Estimates, from a fitted model

For each compound: ML-estimated refractive index n; ML-estimated fundamental band gap [electron-volts]
Ba₄TiPtO₈ | 2.2 2.3
P₂PbS₆ | 2.6 2.4
Hf2.6Zr0.4N4 | 3.2 1.8
Cs₃BePdF₉ | 1.5 3.0
Ba₅Eu₂ZrAl₂O₁₃ | 1.9 3.5
N₂H₁₂NiF₄O₂ | 1.5 5.1
NaGa₁₃Pb₃S₂₃ | 2.4 3.0
K₃Ca₁₃Sb₃SeO₂₅ | 1.8 4.5